B3 Ba1 F2 N3 (space group No. 150) was studied in ML-r2SCAN and r2SCAN+rVV10, where its static dielectric constant equals 6.9. Ag1 In1 Se1 Te6 Zn5 (space group No. 2) was studied in ML-r2SCAN, where its static dielectric constant equals 11.1. Within ML-r2SCAN and r2SCAN+rVV10, Cu1 Mg1 Sc1 Te4 Tl2 (space group No. 160) is found to have a static dielectric constant of 26.0. Within ML-r2SCAN, Bi2 In1 O6 Sc1 (space group No. 146) is found to have a static dielectric constant of 34.4. In3 N5 Sc1 Y1 (space group No. 1) was studied in ML-r2SCANh, where its static dielectric constant equals 14.7. Cr7 O12 Rb3 (space group No. 12) was studied in ML-r2SCAN, with HSE06's ε∞, where its static dielectric constant equals 9.4. In6 O2 S3 Te4 (space group No. 1) was studied in ML-r2SCAN+rVV10, where its static dielectric constant equals 12.9. Within ML-r2SCAN, Na2 O6 Se1 W1 (space group No. 198) is found to have a static dielectric constant of 8.6.